## Ge14Se61Te25 glass
ML-r²SCAN+rVV10 results
remark: a learned potential made the glass
Young's modulus: 15.1 GPa

## amorphous Al57B25Si18 oxide
ML-r²SCAN+rVV10 results
remark: a learned potential made the glass
Young's modulus: 98 GPa

## SiAlOxNy glass (Si:Al = 63:37, O:N = 92:8)
ML-r²SCAN+rVV10 results
remark: a learned potential made the glass
Young's modulus: 97 GPa

## Ge27Se64Ti9 glass
ML-r²SCAN+rVV10 results
remark: a learned potential made the glass
Young's modulus: 19.2 GPa

## amorphous Sb14Ga3Ge83
ML-r²SCAN+rVV10 results
remark: a learned potential made the glass
Young's modulus: 67 GPa

## non-crystalline Cu14La37Ti49
ML-r2SCAN results
remark: a learned potential made the glass; the modulus is about 15% above a fully relaxed glass's
Young's modulus: 40.3 GPa

## Ge–B–H glass (22 at.% Ge, 32 at.% B and 46 at.% H, density 2.007 g/cm³)
ML-r²SCAN+rVV10 results
remark: a learned potential made the glass
Young's modulus: 101 GPa

## amorphous Si58Al29Ir8B5 oxynitride with 20% N
ML-r²SCAN+rVV10 results
remark: a learned potential made the glass
Young's modulus: 110 GPa

## amorphous Al59Si41
ML-r2SCAN results
remark: a learned potential made the glass; the modulus is about 15% above a fully relaxed glass's
Young's modulus: 90 GPa

## H35Ta65 glass (density 2.134 g/cm³)
ML-r²SCAN+rVV10 results
remark: a learned potential made the glass
Young's modulus: 174 GPa

## amorphous Si48B17C24W11 at 2.537 g/cm³
ML-r²SCAN+rVV10 results
remark: a learned potential made the glass
Young's modulus: 195 GPa

## Pb0.65Lu0.23Bi0.12O1.175 glass
ML-r²SCAN+rVV10 results
remark: a learned potential made the glass
Young's modulus: 39.1 GPa